# Properties predicted by machine learning for real and hypothetical materials (not calculations)

crystal; symmetry; method; result
Sc2SnTe4; Pnma, no. 62; ML-r2SCAN and r2SCAN+rVV10; electronic permittivity 14.1
KGdW2O8 (KGdW); C2/c, no. 15; ML-r2SCAN; electronic permittivity by r2SCAN 4.10
La2CsSbS5; Pnma, no. 62; ML-r2SCAN; electronic permittivity 6.44
Ag2Si2S5; R32, no. 155; ML-HSE06; electronic permittivity 4.91
KNaMg2Fe2F12; P321, no. 150; ML-HSE06; electronic permittivity 2.02
Ca2CdTe2Se7; Cc, no. 9; ML-r2SCAN and r2SCAN+rVV10; electronic permittivity 10.8
Rb2NaCa3At9; P2_1/m, no. 11; ML-HSE06; electronic permittivity 3.73
LaGaGe3O9; P6_3/mcm, no. 193; ML-r2SCAN; electronic permittivity by r2SCAN 3.41
LiBiTiO4; P2_1/c, no. 14; ML-r2SCAN and r2SCAN+rVV10; electronic permittivity 5.17
Tl2CdCl2F2; I4/mmm, no. 139; ML-r2SCAN; electronic permittivity 3.75
Na4CaBr6; R-3c, no. 167; ML-r2SCAN and r2SCAN+rVV10; electronic permittivity 2.88
Ba2ZnTe2F2; P-4m2, no. 115; ML-HSE06; electronic permittivity 5.03
LiCrMo2O8; P-1, no. 2; ML-HSE06; electronic permittivity 3.70
Lu3FeAlTe7; P6_3, no. 173; ML-HSE06; electronic permittivity 8.8
BaBi2O4F2·H2O; C2/c; ML-r2SCAN; electronic permittivity by r2SCAN 3.91
CuNiH10C14N8; P-1, no. 2; ML-r2SCAN; electronic permittivity by r2SCAN 2.96
FrMoO2F3; Imma, no. 74; ML-HSE06; electronic permittivity 2.49
Ac4Al2In2B2O15; P-4; ML-HSE06; electronic permittivity 3.65
Ba2Sr4Ca3Ge6O21; C2/c, no. 15; ML-r2SCAN; electronic permittivity 3.21
SrTiI6; C2/c; ML-r2SCAN; electronic permittivity by r2SCAN 5.82
Cs6ZnO4; P6_3mc, no. 186; ML-r2SCAN; electronic permittivity by r2SCAN 3.77
Sr2Mg2Sb2O; Pm, no. 6; ML-r2SCAN; electronic permittivity 7.45
TiS2 (titanium disulphide); Pca2_1, no. 29; ML-r2SCAN; electronic permittivity by r2SCAN 15.7
RbLiY2O4; Cmcm, no. 63; ML-HSE06; electronic permittivity 3.33
CaMnHf2Se6; I4_1/amd, no. 141; ML-r2SCAN; electronic permittivity by r2SCAN 7.58
InS2; P1; ML-HSE06; electronic permittivity 6.25
LiCoVO4 (lithium cobalt vanadium oxide); Pnma, no. 62; ML-HSE06; electronic permittivity 4.10
SrCa3Se4; P-6c2, no. 188; ML-HSE06; electronic permittivity 4.91
Ba2PbMoO6; C2/m, no. 12; ML-r2SCAN; electronic permittivity 5.67
KGe3As3; Pnma; ML-r2SCAN; electronic permittivity by r2SCAN 9.9
FeCa2O9; Cmc2_1, no. 36; ML-HSE06; electronic permittivity 3.20
KLuAg8S4O16; C2/c, no. 15; ML-r2SCAN; electronic permittivity 3.76